Machine-learning estimates, not calculations

hexagonal GaN, F_N substitutional defect with a vacancy left by a missing N atom as its nearest neighbour by surrogate HSE06 -> binding energy (attraction positive) for F_N(+2) + v_N(+1) → F_N–v_N(+3) -0.69 eV